SrLa3Pt8 (R3m) by ML-r2SCAN meta-GGA -> estimated band-gap energy (incl. SOC) 0.00 eV
YFe4Al2 (R-3m, rhombohedral) by ML-r2SCAN meta-GGA -> estimated band-gap energy (incl. SOC) 0.00 eV
K2ScAcSe4 (P2/m, monoclinic) by ML-r²SCAN+rVV10 -> estimated band-gap energy (incl. SOC) 1.92 eV
C16H12FeO2Hf (P-1, triclinic) by ML-HSE06 hybrid DFT -> estimated band-gap energy (incl. SOC) 4.33 eV
SrPtSi4 (C2/m) by ML-r2SCAN meta-GGA -> estimated band-gap energy (incl. SOC) 0.00 eV
VFe2Ir9 (P4/mmm, tetragonal) by ML-r2SCAN meta-GGA -> estimated band-gap energy (incl. SOC) 0.00 eV
Cs2Sc2Sb2Po (I4/mmm) by ML-r²SCAN+rVV10 -> estimated band-gap energy (incl. SOC) 0.04 eV
RbCsGeTe2S (C2/m, monoclinic) by ML-r²SCAN+rVV10 -> estimated band-gap energy (incl. SOC) 1.47 eV
BaNiGa4 (Pmma) by ML-r2SCAN meta-GGA -> estimated band-gap energy (incl. SOC) 0.00 eV
CaEu(OH)2I2 (Cm, monoclinic) by ML-HSE06 hybrid DFT -> estimated band-gap energy (incl. SOC) 2.54 eV
Pd3Fe8Pt (P3m1) by ML-r2SCAN meta-GGA -> estimated band-gap energy (incl. SOC) 0.00 eV
NiBa2RuTe2 (I-42d, tetragonal) by ML-HSE06 hybrid DFT -> estimated band-gap energy (incl. SOC) 0.56 eV